* Sb deposited on diamond(001): ML-r2SCAN specific interfacial energy 4.17 J/m2
* RuB2 deposited on 6H-SiC(000-1): ML-r2SCAN specific interfacial energy 1.84 J/m2
* PdIn deposited on In2AsP(110): ML-r2SCAN specific interfacial energy 0.74 J/m2
* Mo3P deposited on AlGaSb2(001): ML-r2SCAN specific interfacial energy 1.10 J/m2